BaTcO3 (C2/m, No. 12), (100) surface plane by ML-r²SCAN => valence band maximum below the vacuum level 2.90 eV